# A fitted model's guesses for real and hypothetical materials (not first-principles results)

## crystalline MoSrC2/amorphous ZrO2 interface
ML-r²SCAN results
remark: a learned potential made the glass; this method failed a lab check
effective metal work function: 3.60 eV

## Au3La/amorphous ZrO2 interface
ML-r²SCAN results
remark: a learned potential made the glass; this method failed a lab check
effective metal work function: 3.76 eV

## largely disordered NbPt on amorphous HfSiO4
ML-r²SCAN results
remark: a learned potential made the glass; this method failed a lab check
effective metal work function: 4.43 eV

## W3Ni/amorphous HfO2 interface
ML-r²SCAN results
remark: a learned potential made the glass; this method failed a lab check
effective metal work function: 3.97 eV

## crystalline PdRe/amorphous ZrO2 interface, with 4.5 O/nm² at the interface
ML-r²SCAN results
remark: a learned potential made the glass; this method failed a lab check
effective metal work function: 4.95 eV

## crystalline HfZrN2 on amorphous HfSiO4 with 2 O/nm² between them
ML-r²SCAN results
remark: a learned potential made the glass; this method failed a lab check
effective metal work function: 4.16 eV

## W3Mo on amorphous HfSiO4
ML-r²SCAN results
remark: a learned potential made the glass; this method failed a lab check
effective metal work function: 4.19 eV

## Sb3Hf/amorphous Al2O3 interface
ML-r²SCAN results
remark: a learned potential made the glass; this method failed a lab check
effective metal work function: 4.48 eV

## BiPb/amorphous Al2O3 interface
ML-r²SCAN results
remark: a learned potential made the glass; this method failed a lab check
effective metal work function: 4.18 eV

## W3Si on amorphous HfO2
ML-r²SCAN results
remark: a learned potential made the glass; this method failed a lab check
effective metal work function: 3.96 eV

## Ti/amorphous HfSiO4 interface
ML-r²SCAN results
remark: a learned potential made the glass; this method failed a lab check
effective metal work function: 3.94 eV

## PtTa/amorphous ZrO2 interface, with 7 O/nm² at the interface
ML-r²SCAN results
remark: a learned potential made the glass; this method failed a lab check
effective metal work function: 4.52 eV

## Si3Zr/amorphous Al2O3 interface, with 2 O/nm² at the interface
ML-r²SCAN results
remark: a learned potential made the glass; this method failed a lab check
effective metal work function: 4.06 eV

## crystalline NbC/amorphous SiO2 interface
ML-r²SCAN results
remark: a learned potential made the glass; this method failed a lab check
effective metal work function: 4.05 eV

## Sr3Ru on amorphous HfO2 with 2 O/nm² between them
ML-r²SCAN results
remark: a learned potential made the glass; this method failed a lab check
effective metal work function: 3.26 eV

## largely disordered ZnZr/amorphous ZrO2 interface
ML-r²SCAN results
remark: a learned potential made the glass; this method failed a lab check
effective metal work function: 3.65 eV

## crystalline IrPt/amorphous Al2O3 interface, with 2 O/nm² at the interface
ML-r²SCAN results
remark: a learned potential made the glass; this method failed a lab check
effective metal work function: 5.81 eV

## Mo3Ti/amorphous HfO2 interface
ML-r²SCAN results
remark: a learned potential made the glass; this method failed a lab check
effective metal work function: 3.78 eV

## largely disordered CaZn/amorphous HfO2 interface
ML-r²SCAN results
remark: a learned potential made the glass; this method failed a lab check
effective metal work function: 3.31 eV

## LaTa/amorphous HfO2 interface, with 4.5 O/nm² at the interface
ML-r²SCAN results
remark: a learned potential made the glass; this method failed a lab check
effective metal work function: 3.30 eV

## crystalline Zn3WN4/amorphous ZrO2 interface, with 2 O/nm² at the interface
ML-r²SCAN results
remark: a learned potential made the glass; this method failed a lab check
effective metal work function: 4.26 eV

## PtOs/amorphous Al2O3 interface
ML-r²SCAN results
remark: a learned potential made the glass; this method failed a lab check
effective metal work function: 5.05 eV

## crystalline Ta3SrN4/amorphous ZrO2 interface, with 7 O/nm² at the interface
ML-r²SCAN results
remark: a learned potential made the glass; this method failed a lab check
effective metal work function: 4.13 eV

## largely disordered Zr3Cu/amorphous ZrO2 interface
ML-r²SCAN results
remark: a learned potential made the glass; this method failed a lab check
effective metal work function: 3.65 eV

## crystalline TaYN2 on amorphous Al2O3
ML-r²SCAN results
remark: a learned potential made the glass; this method failed a lab check
effective metal work function: 3.88 eV

## Ru3Lu on amorphous SiO2
ML-r²SCAN results
remark: a learned potential made the glass; this method failed a lab check
effective metal work function: 3.73 eV

## In3Hf on amorphous ZrO2
ML-r²SCAN results
remark: a learned potential made the glass; this method failed a lab check
effective metal work function: 3.92 eV

## crystalline Ta3Ru/amorphous HfSiO4 interface
ML-r²SCAN results
remark: a learned potential made the glass; this method failed a lab check
effective metal work function: 4.22 eV

## crystalline W3Tc/amorphous ZrO2 interface
ML-r²SCAN results
remark: a learned potential made the glass; this method failed a lab check
effective metal work function: 4.06 eV

## largely disordered Tl3Ta/amorphous HfSiO4 interface
ML-r²SCAN results
remark: a learned potential made the glass; this method failed a lab check
effective metal work function: 4.08 eV

## RuHf/amorphous SiO2 interface
ML-r²SCAN results
remark: a learned potential made the glass; this method failed a lab check
effective metal work function: 3.82 eV

## TlBe/amorphous HfO2 interface
ML-r²SCAN results
remark: a learned potential made the glass; this method failed a lab check
effective metal work function: 3.56 eV